Estimated by a model fitted to DFT

1. monoclinic HfO2, P_Hf-Te_O complex: ML-predicted HSE06 (remark: shallow levels aren't counted) (+7/+5) level measured from the valence band maximum 0.61 eV